scandium trialuminide (space group #139); ML-r²SCAN; daylight transmission at 10 nm thickness 14.8 %
RuNdSi (space group #129); ML-r²SCAN; A$_{U}$ 1.76